Estimated by a model fitted to DFT

LaPb3(110) (Pm-3m)/RhF3(10-14) (R-3c) interface | ML-predicted r2SCAN+rVV10 (remark: this method failed a lab check: work of separation) | work of interfacial separation: 4.2 J m⁻²
Y(0001) on ScN(001) (rock salt structure) | ML-predicted r2SCAN+rVV10 (remark: this method failed its lab check) | work of separation (WoS): 1.7 J m⁻²